Estimated by a model fitted to DFT

Crystal & Space group & System & Method & Remark & Result \\
\hline
monoclinic ZrO2 & P2_1/c & defect pair of nitrogen in an interstitial position and fluorine in an interstitial position & ML-hybrid DFT (HSE06) & shallow levels aren't counted & (2−/3−) level's depth below the conduction band minimum 1.35 eV \\
SiC & P63mc & Mo migration by the interstitial mechanism, 4H, charge +2 & ML-estimated DFT (r2SCAN) & - & migration barrier 3.05 eV \\
ZnO & - & defect pair of substitutional germanium on the zinc site and substitutional copper on the zinc site & ML-estimated hybrid DFT (HSE06) & - & E_b ((Cu_Zn–Ge_Zn)^{1+} formed from Cu_Zn^{0} + Ge_Zn^{1+}, energy released on pairing) 0.62 eV \\
monoclinic InGaZnO4 & P2/m & defect pair of hydrogen in an interstitial position and substitutional scandium on the zinc site, an ordered alloy & ML-hybrid DFT (HSE06) & - & E_b ((Sc_Zn–H_i)^{2+} formed from Sc_Zn^{1+} + H_i^{1+}, energy released on pairing) -0.22 eV \\
cubic BAs & F-43m & yttrium interstitial migration, zinc-blende, 3+ charge state & ML-DFT (r2SCAN) & - & migration barrier 2.41 eV \\
MgO & Fm-3m & La on Mg's site next to interstitial Cr & estimated hybrid DFT (HSE06) & shallow levels aren't counted & (3+/2+) level relative to the valence band maximum 2.63 eV \\
Si & - & defect pair of iron in an interstitial position and substitutional phosphorus & ML-estimated hybrid DFT (HSE06) & shallow levels aren't counted & (1+/0) level's depth below the conduction band minimum 0.02 eV \\
bixbyite In2O3 & - & defect pair of hydrogen in an interstitial position and substitutional molybdenum on the indium site & ML-predicted hybrid DFT (HSE06) & - & E_b (neutral pair from neutral constituents, energy released on pairing) -0.28 eV \\
tetragonal ZrSiO4 & I4_1/amd & defect pair of cobalt in an interstitial position and substitutional indium on the silicon site & estimated hybrid DFT (HSE06) & - & E_b ((In_Si–Co_i)^{2+} formed from In_Si^{1-} + Co_i^{3+}, energy released on pairing) 1.62 eV \\
low quartz (SiO2) & - & defect pair of substitutional magnesium on the silicon site and substitutional arsenic on the oxygen site & ML-predicted hybrid DFT (HSE06) & shallow levels aren't counted & (2+/1+) level's depth below the conduction band minimum 6.16 eV \\
corundum (Al2O3) & - & defect pair of nickel in an interstitial position and substitutional chlorine on the oxygen site & estimated hybrid DFT (HSE06) & - & E_b ((Cl_O–Ni_i)^{2+} formed from Cl_O^{1+} + Ni_i^{1+}, energy released on pairing) -0.22 eV \\
Al & - & migration of the Ba_Al–Va_Al pair & estimated DFT (r2SCAN) & - & migration barrier 1.65 eV \\